{"formula": "C₂₃F₂₈I₂O₅", "sg": "C2", "xc": "ML-r2SCAN+rVV10", "bulk modulus [GPa]": 11.5}
{"formula": "C₁₀H₇Ag₃Cl₂N₂S", "sg": "P1̄", "xc": "ML-r2SCAN+rVV10", "bulk modulus [GPa]": 20.2}
{"formula": "PbMnTeO₆", "sg": "Pna2₁", "xc": "ML-r2SCAN+rVV10", "bulk modulus [GPa]": 134}
{"formula": "SrIr₆Ge₃Si", "sg": "P6̄m2", "xc": "ML-r²SCAN", "bulk modulus [GPa]": 223}